Output of a DFT surrogate for possibly hypothetical materials:

When monolayer MoSSe (Se side down) on TiS2 is calculated with ML-r2SCAN+rVV10, the work of separation without relaxation is 0.30 J m⁻².
We ran ML-r2SCAN+rVV10 on Si-Al-O-N glass (cation ratio Si:Al = 63:37, N/(N+O) = 0.38) (remark: a learned potential made the glass) and found that its mass per unit volume is 2.85 g cm⁻³.
We ran ML-r²SCAN on the Ba–Sb exchange defect in Ba4Sb2O9 (C2/c) (charge: 0) and found that its formation energy of a close antisite pair is 4.39 eV.
When I4/mcm Mo5Si3(100) on Fd-3m CoCr2O4(111) is calculated with ML-r2SCAN+rVV10 with HSE06 band edges (remark: this method failed a lab check), the n-type Schottky barrier is 1.76 eV.
We ran ML-r2SCAN+rVV10 on the Ti6O(10-11)/RuAl(100) interface (remark: this method failed a lab check) and found that its W_sep is 6.48 J m⁻².
We ran ML-r2SCAN+rVV10 on amorphous Sc41Sr30Al29 oxide (remark: a learned potential made the glass) and found that its tensile modulus is 94 GPa.
We ran ML-r2SCANh on NdGd3O6 (R3) and found that its ε(0) is 16.3.
When tellurium silicon oxide glass (Te0.77Si0.23O2) is calculated with ML-r2SCAN+rVV10 (remark: a learned potential made the glass), the tensile modulus is 48.7 GPa.
When the interface of InxGa1−xAs (x = 0.75) with InxAl1−xP (x = 0.5625) (substrate: In0.25Al0.75As(001)) is calculated with ML-HSE06 + SOC (remark: this method failed a lab check), the valence-band offset (In0.75Ga0.25As minus In0.5625Al0.4375P) is 0.80 eV.
We ran ML-r²SCAN on Zr and Y on each other's sites in YZr4N (C2/c) (charge: 0) and found that its formation energy of a close antisite pair is 0.70 eV.
We ran ML-r²SCAN on a neutral strontium monovacancy (V_Sr) in Ba2SrPd3O6 (P1) (strontium-rich environment) and found that its E_f is 6.71 eV.
When Ir2Sc2B (Cmcm) is calculated with ML-r²SCAN, the incompressibility is 176 GPa.